- β-Al$_{0.5}$In$_{0.5}$GaO$_{3}$/β-Al$_{0.5}$In$_{0.25}$Ga$_{1.25}$O$_{3}$ heterostructure on a (001) β-Al$_{0.5}$In$_{0.25}$Ga$_{1.25}$O$_{3}$ substrate: an ML model of a dielectric-dependent hybrid + spin-orbit coupling (remark: this method failed a lab check) barrier height for electrons going from the first layer to the second layer 0.21 eV
- Li$_{12}$Y$_{8}$Pu$_{4}$Se$_{3}$S$_{21}$ (space group P2$_{1}$/c): ML-r2SCAN static dielectric constant 16.8
- Al2In4Se7 (space group P21/m): ML-r²SCAN+D4 predicted E$_{gap}$ 0.64 eV
- Ce$_{2}$TcNiPtSeO$_{7}$ (space group P$\bar{1}$): ML-HSE06 predicted E$_{gap}$ 0.92 eV
- C10H12N4O2SZn (space group P-1): ML-r²SCAN+rVV10 effective hole mass 7.5 m₀
- Au(111) coating on CaMoO$_{4}$(001) (scheelite type): ML-r²SCAN+rVV10 with HSE06 band edges electron Schottky barrier 1.17 eV
- InP/In0.5Al0.375Ga0.125P on InP(001): ML-HSE06 + spin-orbit coupling (remark: this method failed a lab check) barrier height for holes going from the first layer to the second layer 0.01 eV
- Bi3SbSe6 (space group Cm): ML-r²SCAN+rVV10 shear modulus 17.2 GPa
- LaOS(110) covered by Mo$_{2}$B(001): ML-r²SCAN+rVV10 (remark: this method failed a lab check) separation work 2.13 J/m2
- amorphous Si-Al-O-N (cation ratio Si:Al = 64:36, N/(N+O) = 0.66): ML-r²SCAN+rVV10 (remark: a learned potential made the glass) Young modulus 202 GPa
- Cu (space group Fm$\bar{3}$m), dilute Ba impurity: ML-r2SCAN solution energy relative to the elemental solute 4.31 eV
- WCr/amorphous Al$_{2}$O$_{3}$ interface: ML-r2SCAN (remark: a learned potential made the glass) work of separation W$_{sep}$ without relaxation 2.51 J/m2
- Pb3(SO3)2I2 (space group F-43m): ML-r2SCAN B$_{0}$ 31.5 GPa
- InP/In$_{0.5625}$Al$_{0.125}$Ga$_{0.3125}$As$_{0.5}$Sb$_{0.5}$ heterostructure on a (110) InAs substrate: ML-HSE06 + spin-orbit coupling (remark: this method failed a lab check) barrier height for electrons going from the first layer to the second layer 0.23 eV
- Ti$_{3}$Mo$_{4}$C$_{5}$ (01$\bar{1}$2) surface (space group R$\bar{3}$m): ML-r2SCAN work function Φ 3.95 eV
- FeVPbO$_{6}$ (space group P$\bar{1}$): ML-r²SCAN+U effective mass of electrons 1.22 m₀